Estimates, from a fitted model

# ML-estimated refraction index; ML-estimated α_L [ppm/°C]; ML-estimated thermal conductivity [W/(m K)]; ML-estimated bulk modulus [GPa]
Mn0.98Fe0.01Sn0.582Sr0.388Sc0.04B2O6 (No. 148): 1.8, 7.1, 4.37, 147
CaGd2O4 (No. 62): 2.0, 12, 2.01, 111
CdH6Se4O6 (P21/c): 1.9, 22, 1.09, 20.3
O2H8PdI6: 2.1, 28, 1.28, 10.3
Rb2BeI4(H2O)2: 1.7, 32, 0.68, 12.4
Na5Li2TmF10 (No. 62): 1.3, 29, 1.70, 45.4
Na5Ga3Cl14: 1.6, 29, 0.98, 13.5
NdV2Li3O8: 1.9, 13, 2.50, 75
NaFeH2CO5: 1.7, 16, 3.06, 59
Cs3MgCl6: 1.6, 38, 0.55, 15.8
Er2TbBa4Ta3O16: 2.1, 8, 1.38, 137
Sr2CO3F2: 1.6, 19, 1.91, 65
potassium hexabromopalladate(IV): 2.4, 41, 0.78, 16.2
Pr5As2S9Br3 (Pbcm): 2.5, 15, 0.90, 45.6
Sr4Sb4Ge: 3.5, 15, 1.10, 36.0
K6Mg2Si4SO16: 1.6, 17, 1.70, 66
BaCuAs2O7: 1.8, 10, 2.22, 54
Cs2LiAlF6 (No. 166): 1.4, 32, 1.27, 32.0
Pb0.516Cd0.3662Cu0.0318Sr0.085F2: 1.7, 21, 0.92, 66
SrZrSi3O9: 1.7, 2.5, 2.52, 117
NaCr(TiO3)2: 2.2, 10, 3.13, 142
In1.92Bi0.08O3: 2.1, 9, 6.8, 173
Sn2H8S3N2O12 (No. 198): 1.6, 20, 1.20, 29.3
NaTaMoO6: 2.1, 12, 2.27, 77
KTiGaO4: 1.7, 12, 2.38, 52
Sb2PdO4: 2.3, 10, 3.39, 40.3
TiGeO4: 2.3, 6.9, 4.97, 215
HoAs2Cl9: 1.8, 30, 0.66, 11.2
PbC6O10: 1.7, 22, 2.07, 25.7
potassium thioarsenate: 1.9, 34, 1.23, 18.6
Ti0.95Zr0.05S2: 4.1, 17, 5.1, 45.5
Cs5Sn2Te2Cl17: 1.8, 37, 0.399, 12.9